{"formula": "Mg2AgGe5Ir3", "sg": "P-6", "xc": "ML-r²SCAN", "permittivity at 633 nm (ε1)": 6.9}
{"formula": "MoSc2B6", "sg": "Cccm, no. 66", "xc": "ML-r²SCAN", "permittivity at 633 nm (ε1)": 5.9}
{"formula": "W9Rh6AlSrBa4", "sg": "P-6m2, no. 187", "xc": "ML-r²SCAN", "permittivity at 633 nm (ε1)": 5.4}
{"formula": "Bi3In4Se", "sg": "I-42m, no. 121", "xc": "ML-r2SCAN+rVV10", "permittivity at 633 nm (ε1)": 11.7}
{"formula": "SnCe2O2", "sg": "I4/mmm, no. 139", "xc": "ML-r²SCAN", "permittivity at 633 nm (ε1)": 1.7}
{"formula": "La2As4Zn3Ge", "sg": "P-4m2, no. 115", "xc": "ML-r²SCAN", "permittivity at 633 nm (ε1)": 7.4}
{"formula": "Nb3Er2Ge4", "sg": "Pnma, no. 62", "xc": "ML-r²SCAN", "permittivity at 633 nm (ε1)": 5.7}
{"formula": "Zn2PtLa2", "sg": "C2/m, no. 12", "xc": "ML-r²SCAN", "permittivity at 633 nm (ε1)": -8.6}
{"formula": "Pt3Se4", "sg": "R-3m, no. 166", "xc": "ML-r2SCAN+rVV10", "permittivity at 633 nm (ε1)": -1.0}
{"formula": "InSr2SbB", "sg": "P21/m, no. 11", "xc": "ML-r2SCAN+rVV10", "permittivity at 633 nm (ε1)": 5.1}
{"formula": "FeMn2GeC", "sg": "Imma, no. 74", "xc": "ML-r²SCAN", "permittivity at 633 nm (ε1)": 2.1}
{"formula": "Zn10MgSc", "sg": "Pmmm, no. 47", "xc": "ML-r²SCAN", "permittivity at 633 nm (ε1)": -1.2}